ML-r2SCAN+rVV10 shifted to the HSE06 gap gives C15H18FNO2 in P-1 an efficiency of an ideal solar cell 0.5 μm thick by direct absorption of 0.0 %.
ML-r2SCAN shifted to the HSE06 gap gives KLi2AcAs2 in P-3m1, no. 164 an efficiency of an ideal solar cell 0.5 μm thick by direct absorption of 21.4 %.
ML-r2SCAN shifted to the HSE06 gap gives TiGe2O6 in P-31m an efficiency of an ideal solar cell 0.5 μm thick by direct absorption of 0.0 %.
ML-r2SCAN shifted to the HSE06 gap gives U2Ta2O11 in P6_3/mcm, no. 193 an efficiency of an ideal solar cell 0.5 μm thick by direct absorption of 0.3 %.
ML-r2SCAN+rVV10 shifted to the HSE06 gap gives Rb2LiIrCl6 in Fm-3m, no. 225 an efficiency of an ideal solar cell 0.5 μm thick by direct absorption of 0.5 %.
ML-r2SCAN+U shifted to the HSE06 gap gives TiWO4 in C2/m, no. 12 an efficiency of an ideal solar cell 0.5 μm thick by direct absorption of 17.9 %.
ML-r2SCAN shifted to the HSE06 gap predicts that RbPTeS5 in P-1, no. 2 has an efficiency of an ideal solar cell 0.5 μm thick by direct absorption of 6.9 %.
ML-r2SCAN shifted to the HSE06 gap gives Ca8Ga7FeSb8O40 in C2/c an efficiency of an ideal solar cell 0.5 μm thick by direct absorption of 0.0 %.
ML-r2SCAN+rVV10 shifted to the HSE06 gap gives C19H16MgP in P-1 an efficiency of an ideal solar cell 0.5 μm thick by direct absorption of 1.1 %.
ML-r2SCAN shifted to the HSE06 gap gives Rb2(H6SeO6)(SO4) in P2_1/c, no. 14 an efficiency of an ideal solar cell 0.5 μm thick by direct absorption of 0.0 %.
ML-r2SCAN shifted to the HSE06 gap predicts that Cu2BeCl4 in I-42m, no. 121 has an efficiency of an ideal solar cell 0.5 μm thick by direct absorption of 0.0 %.
ML-r2SCAN+rVV10 shifted to the HSE06 gap gives Tl2PaI2Cl4 in C2/m, no. 12 an efficiency of an ideal solar cell 0.5 μm thick by direct absorption of 0.8 %.
ML-r2SCAN shifted to the HSE06 gap gives YLi3Se3 in R-3, no. 148 an efficiency of an ideal solar cell 0.5 μm thick by direct absorption of 0.3 %.
ML-r2SCAN shifted to the HSE06 gap predicts that CaSrSi2P4 in I-4, no. 82 has an efficiency of an ideal solar cell 0.5 μm thick by direct absorption of 11.2 %.
ML-r2SCAN+rVV10 shifted to the HSE06 gap gives RbKSbF5 in Cmcm, no. 63 an efficiency of an ideal solar cell 0.5 μm thick by direct absorption of 0.1 %.
ML-r2SCAN+rVV10 shifted to the HSE06 gap gives TeH3C5N2O2 in P-1, no. 2 an efficiency of an ideal solar cell 0.5 μm thick by direct absorption of 19.3 %.
ML-r2SCAN shifted to the HSE06 gap predicts that Li2MgSi in P-43m, no. 215 has an efficiency of an ideal solar cell 0.5 μm thick by direct absorption of 8.5 %.
ML-r2SCAN+rVV10 shifted to the HSE06 gap gives KCoTeCl6 in P312, no. 149 an efficiency of an ideal solar cell 0.5 μm thick by direct absorption of 1.0 %.
ML-r2SCAN+rVV10 shifted to the HSE06 gap predicts that Hf3Si2TeS9 in C2/c, no. 15 has an efficiency of an ideal solar cell 0.5 μm thick by direct absorption of 17.3 %.
ML-r2SCAN shifted to the HSE06 gap predicts that RhGaN2 in Pmc2_1, no. 26 has an efficiency of an ideal solar cell 0.5 μm thick by direct absorption of 23.2 %.
ML-r2SCAN+rVV10 shifted to the HSE06 gap predicts that BaSr2Tm2SnS7 in Fd-3m has an efficiency of an ideal solar cell 0.5 μm thick by direct absorption of 6.9 %.
ML-r2SCAN+rVV10 shifted to the HSE06 gap gives C19H13RbO2 in P21 an efficiency of an ideal solar cell 0.5 μm thick by direct absorption of 1.6 %.
ML-r2SCAN+rVV10 shifted to the HSE06 gap gives K3Sc2Br6F3 in P-3m1 an efficiency of an ideal solar cell 0.5 μm thick by direct absorption of 0.0 %.
ML-r2SCAN shifted to the HSE06 gap predicts that Ca(BrO3)2 in P2_1, no. 4 has an efficiency of an ideal solar cell 0.5 μm thick by direct absorption of 0.0 %.
ML-r2SCAN shifted to the HSE06 gap gives Ca2LuSbO6 in R-3, no. 148 an efficiency of an ideal solar cell 0.5 μm thick by direct absorption of 0.0 %.
ML-r2SCAN shifted to the HSE06 gap gives YInH6 in R-3m, no. 166 an efficiency of an ideal solar cell 0.5 μm thick by direct absorption of 1.5 %.
ML-r2SCAN+rVV10 shifted to the HSE06 gap predicts that KSe3 in P21/m has an efficiency of an ideal solar cell 0.5 μm thick by direct absorption of 28.1 %.
ML-r2SCAN shifted to the HSE06 gap gives SmNbO4 in C2/c an efficiency of an ideal solar cell 0.5 μm thick by direct absorption of 0.1 %.
ML-r2SCAN+rVV10 shifted to the HSE06 gap gives Rb2La2Te3S in P3m1, no. 156 an efficiency of an ideal solar cell 0.5 μm thick by direct absorption of 6.5 %.
ML-r2SCAN+rVV10 shifted to the HSE06 gap predicts that Fr8H5F3 in R-3m has an efficiency of an ideal solar cell 0.5 μm thick by direct absorption of 1.5 %.
ML-r2SCAN+rVV10 shifted to the HSE06 gap predicts that Cs3KPt2Te2 in Pm, no. 6 has an efficiency of an ideal solar cell 0.5 μm thick by direct absorption of 20.0 %.
ML-r2SCAN shifted to the HSE06 gap predicts that Fr3GaF6 in Fm-3m, no. 225 has an efficiency of an ideal solar cell 0.5 μm thick by direct absorption of 0.0 %.